Rough figures, taken from calculations and perturbed at random

Q: What does approximate HSE give for the Sn_{Ga}-Te_{As} complex in zincblende AsGa in F-43m?
A: The E_b (neutral pair from neutral constituents, positive if bound) is 0.05 eV.

Q: What does approximate HSE give for the Ge_{Al}-V_{Al} complex in sapphire (Al2O3) (remark: Ge_Al–v_Al(-4) may not be converged; Ge_Al–v_Al can rearrange into a lower defect; some electrons of Ge_Al(-3) may be the host's own; v_Al can rearrange into a lower defect)?
A: The E_b (n-type limit, E_F = E_c, positive if bound) is -1.33 eV.

Task: estimate the approximate HSE result for the La_{Zr}-Sr_{Zr} complex in monoclinic O2Zr (remark: the host may rearrange around La_Zr–Sr_Zr(0); the host may rearrange around Sr_Zr(0)).
Answer: E_b (La_{Zr}^0 + Sr_{Zr}^0 → (La_{Zr}–Sr_{Zr})^0, positive if bound) 0.2 eV

Task: estimate the approximate HSE result for the Ge_{Ga}-N_{O} complex in beta-Ga2O3 in C2/m (remark: Ge_Ga–N_O(+5) is lower with its parts further apart; Ge_Ga–N_O(+5) may not be converged).
Answer: E_b (Ge_{Ga}^+1 + N_{O}^+4 → (Ge_{Ga}–N_{O})^+5, positive if bound) -1.63 eV

Task: estimate the approximate HSE result for the Mg_{Al}-V_{Al} complex in wurtzite AlN (remark: Mg_Al–v_Al(+2) can rearrange into a lower defect; the host may rearrange around Mg_Al–v_Al(+2); Mg_Al–v_Al can rearrange into a lower defect).
Answer: E(+2/0) - E_VBM 0.86 eV

Task: estimate the approximate HSE result for interstitial H next to interstitial N in monoclinic HfO2 in P21/c (remark: H_i–N_i can rearrange into a lower defect; N_i can rearrange into a lower defect).
Answer: E_b (E_F = E_v + E_g/2, positive if bound) 0.61 eV

Task: estimate the approximate r²SCAN result for He migration by the interstitial mechanism in GeO2 in P3121 (α-quartz, charge 0).
Answer: energy barrier for migration along [0 0 1] 0 eV

Task: estimate the approximate HSE result for Ge on Si's site next to Hf on Si's site in alpha-quartz SiO2 in P3221.
Answer: E_b (Ge_{Si}^-1 + Hf_{Si}^0 → (Ge_{Si}–Hf_{Si})^-1, positive if bound) 0.04 eV